formula	symmetry	method	result
tetragonal Zn$_4$TeSe$_2$S	I-42m, No. 121	ML-DFT-r2SCAN	effective hole mass for density of states calculations 1.20 m₀
cubic PbAg$_2$GeBr$_6$	Fm-3m, No. 225	ML-r²SCAN + SOC	spin-splitting coefficient α$_{VB}$ 0.0000 eV Å